Estimates, from a fitted model

# ML-estimated band-gap energy [electronvolts]; ML-estimated highest zone-centre phonon frequency [cm⁻¹]; ML-estimated bulk modulus [GPa]; ML-estimated linear thermal expansion coefficient [×10⁻⁶ K⁻¹]; ML-estimated Debye temperature [K]
Ba$_{2}$ScSb$_{0.95}$Mo$_{0.05}$O$_{6}$ = 3.58, 766, 158, 8.1, 520
BaNa$_{0.05}$Au$_{0.95}$I$_{5}$O$_{15}$ = 2.54, 855, 31.4, 24.8, 200
Gd$_{7}$TaZn$_{2}$O$_{15}$ = 4.81, 716, 143, 9.1, 380
LiCu$_{3}$Ti$_{0.9}$V$_{0.1}$S$_{4}$ = 2.00, 466, 56, 10.8, 310
S$_{2}$Tb$_{2}$Te = 2.18, 289, 56, 9.1, 230
Pd$_{3}$Tm$_{2}$AsTe$_{11}$ = 0.35, 219, 45.4, 15.5, 180
CoI$_{3}$ = 1.85, 224, 14.0, 29.2, 120
Ca$_{2}$NbGaO$_{6}$ = 3.88, 799, 165, 10.0, 550
Ag$_{2}$NiS$_{2}$ = 0.60, 340, 76, 16.0, 200
BiI$_{0.4}$Br$_{0.6}$ = 0.17, 143, 19.2, 27.2, 110
ScTmTeO$_{6}$ = 4.24, 761, 158, 6.0, 480
H0.08Li0.92F = 12.22, 589, 62, 34.6, 660
ZrSTe = 0.68, 319, 35.1, 13.3, 220
Gd$_{3}$Mn$_{2}$WO$_{6}$ = 1.31, 595, 135, 9.7, 350
Ba2Te0.2Se0.8S = 3.24, 204, 42.2, 14.0, 210
Rb$_{6}$SCl$_{4}$ = 3.82, 206, 16.5, 34.7, 160